Within ML-r2SCAN+rVV10, C4H8GeO8 [C2/c] is found to have a theoretical minimum κ_L of 1.12 W/m·K. BaTi(VO4)2 [C2/m] was studied in ML-r2SCAN, where its bulk modulus divided by modulus of rigidity equals 1.71. Within ML-r2SCAN, Ga5Rh6Hf [Cmmm] is found to have a visible light transmission (VLT) through a 10 nm film of 26.1 %. Within ML-r2SCAN+rVV10, Bi3Ag3NiSc [I4/mmm] is found to have a net magnetic moment μ of 0.000 Bohr magnetons per atom. Within ML-r2SCAN, the (101) surface of Ca3Sc2O6 [I4/mmm] is found to have an estimated surface electronic gap of 3.21 eV. Within ML-GW (G0W0 from r2SCAN), IrCoAcO6 [P312] is found to have an estimated E_g (with SOC) of 0.95 eV. Within ML-r2SCAN, SbGaO3 [Pcca] (at 300 K) is found to have a median heat-carrier lifetime of 4.7 ps. CdGaON [Pca21] was studied in ML-r2SCAN, where its estimated ∂E_g/∂(ln V) equals -3.03 eV. Cu3Mg9Sr [C2/m] was studied in ML-r2SCAN, where its interband contribution to ε_2 at 2 eV equals 12.6. Sn4Zn5AlLu4 [P63/mcm] was studied in ML-r2SCAN, where its CIELAB lightness L* equals 81.4. RhPt3Al12Nb2 [P1] was studied in ML-r2SCAN, where its largest intraband plasma frequency equals 3.71 eV. Within ML-r2SCAN+rVV10, P21 Te2O5(001) on P42/nmc ZrO2(001) is found to have an interface dipole of -0.16 eV. a-HfO2-GeO2 (38 mol% GeO2, balance HfO2) was studied in ML-r2SCAN+rVV10 (remark: a learned potential made the glass), where its average number of nearest neighbors per cation equals 5.62. The (010) surface of CdGeN2 [Pna21] was studied in ML-r2SCAN, where its estimated surface electronic gap equals 1.28 eV. Sc3RuZn2 [Cmmm] was studied in ML-r2SCAN, where its A_U equals 0.51. Pd12HfLa3 [P4/mmm] was studied in ML-r2SCAN, where its cohesive energy equals 5.06 eV/atom. Ni5Sc [Cmmm] was studied in ML-r2SCAN, where its elastic constant C33 equals 261 GPa. Within ML-r2SCAN, SiB4P4C [P21] is found to have a vibrational contribution to the free energy at 200 K of 99.7 meV per atom. Within ML-r2SCAN, NbErC [Pmmn] is found to have a ρ_0λ product of 21.5 ×10⁻¹⁶ Ω m². Within ML-r2SCAN, Ag3FeSc [Pm-3m] is found to have a maximum atomic magnetic moment μ_max of 2.97 μ_B. Co2B [Fm-3m] was studied in ML-r2SCAN, where its D(E_F) equals 0.80 per eV per atom. Within ML-r2SCAN, Ba4MgSi2N6 [Fddd] is found to have an elastic constant C11 of 151 GPa. Within ML-r2SCAN+rVV10, Rb2MgBr4 [P21/c] is found to have an incompressibility K of 14 GPa. ZrNbW4 [F-43m] was studied in ML-r2SCAN, where its interband contribution to ε_2 at 3 eV equals 23.2.